These calculated values have been blurred a little, so none is exact

{"compound": "α-quartz SiO2", "system": "aluminum atom occupying a silicon site paired with interstitial lithium", "method": "approximate HSE06", "remark": "some electrons of Al_Si–Li_i(-2) may be the host's own", "transition level above valence band (0/-2) [eV]": 7.34}
{"compound": "monoclinic HfO2", "space_group": "P21/c", "system": "O_i defect as a nearest neighbour of one W atom in place of a host Hf atom", "method": "approximate HSE06", "remark": "W_Hf–O_i(+2) is lower with its parts further apart", "thermodynamic +2/0 level above the valence band [eV]": 1.82}
{"compound": "α-Al2O3", "system": "C substituting for Al adjacent to the Si_Al substitutional defect", "method": "approximate HSE06", "ε(+3/+2) referenced to the valence band edge [eV]": -0.11}
{"compound": "beta-Si3N4", "system": "Hf on Si's site next to a vacancy of Si", "method": "approximate HSE06", "remark": "the host may rearrange around Hf_Si–v_Si(-1); the host may rearrange around Hf_Si–v_Si(-2); Hf_Si–v_Si can rearrange into a lower defect", "E(-1/-2) − E_VBM [eV]": 1.79}
{"compound": "4H-SiC", "space_group": "P63mc", "system": "first-neighbour pair formed by N on the C sublattice and an extra F atom between lattice sites", "method": "approximate HSE06", "+2/0 level, VBM-referenced [eV]": 0.74}
{"compound": "bixbyite In2O3", "space_group": "Ia-3", "system": "Al in place of one In atom paired with Mg at an In site", "method": "approximate HSE06", "remark": "the host may rearrange around Al_In–Mg_In(+1)", "E(+1/0) − E_VBM [eV]": 0.31}
{"compound": "beta-Ga2O3", "system": "O vacancy beside S at an O site", "method": "approximate HSE06", "energy of the +2/0 transition above the valence band top [eV]": 2.67}
{"compound": "Si2N2O", "space_group": "Cmc21", "system": "aluminum at a silicon site beside an aluminum atom occupying a silicon site", "method": "approximate HSE06", "ε(-1/-2) − E_V [eV]": 2.47}
{"compound": "wurtzite GaN", "system": "Be at a Ga site beside Al in place of one Ga atom", "method": "approximate HSE06", "transition level above valence band (0/-1) [eV]": 0.83}
{"compound": "HfZrO4", "space_group": "Pc", "system": "Sr replacing a Hf atom, an ordered alloy", "method": "approximate HSE06", "remark": "the host may rearrange around Sr_Hf(+2); the host may rearrange around Sr_Hf(+1)", "ε(+2/+1) above the valence band maximum [eV]": 0.72}